Surrogate-model predictions

HfO2 (space group Pca21, orthorhombic), Ni_Hf–Te_O complex
functional: ML-estimated HSE06
association energy (positive = bound) for Ni_Hf× + Te_O•• -> (Ni_Hf-Te_O)••: 3.35 eV

alpha-GaN, Y_Ga–Cu_i complex
functional: ML-estimated HSE06
association energy (positive = bound) for Y_Ga× + Cu_i• -> (Y_Ga-Cu_i)•: 0.28 eV

4H-SiC (space group P63mc), As on Si's site next to interstitial vanadium (V, which isn't a vacancy)
functional: estimated HSE06
association energy (positive = bound) for E_F at the VBM: -1.48 eV